Within ML-r2SCAN meta-GGA, TiRbSe$_2$ (R$\bar{3}$m) is found to have a minimum plasma frequency of 0.4 eV.

Within ML-r2SCAN + spin-orbit coupling, GaSeI (I4$_1$/a) is found to have a valence-band spin-splitting constant of 0.000 eV Å.

Within ML-r2SCAN+rVV10, amorphous B69Ni24Y7 oxide (remark: a learned potential made the glass) is found to have an average bond length d$_{avg}$ of 1.69 Å.

Within ML-r2SCAN meta-GGA, CdHoSb (P$\bar{6}$2m) is found to have a volume-normalised absorption cross-section of a small spherical particle in water over 700–1350 nm of 4.2 μm²/μm³.